Within ML-r2SCAN+rVV10, BL PdTeS (remark: this method failed a lab check) is found to have an ideal work of separation of 0.546 J m-2.